Predictions of a model fitted to DFT for known or invented materials (not simulated directly).

Cd4SiSe6 (space group Cc) was studied in ML-DFT-r2SCAN, where its energy offset between the first and second valence bands equals 0.007 eV.
Within ML-DFT-r2SCAN, LiY3Si2B6O18 (space group C2/c) is found to have an energy offset between the first and second valence bands of 0.000 eV.
Within ML-DFT-r2SCAN, LaScNpO6 (space group P2_12_12_1) is found to have an energy offset between the first and second valence bands of 0.000 eV.
C3H6LiO7As (space group P-1) was studied in ML-r2SCAN+rVV10, where its energy offset between the first and second valence bands equals 0.026 eV.
Ba4TeSe3 (space group Pmn2_1) was studied in ML-r2SCAN+rVV10, where its energy offset between the first and second valence bands equals 0.002 eV.
Within ML-r2SCAN+rVV10, P18H11N3O2 (space group P1) is found to have an energy offset between the first and second valence bands of 0.090 eV.
LiYP4O12 (space group P21/c) was studied in ML-DFT-r2SCAN, where its energy offset between the first and second valence bands equals 0.000 eV.
C22H32K2O16 (space group P-1) was studied in ML-r2SCAN+rVV10, where its energy offset between the first and second valence bands equals 0.062 eV.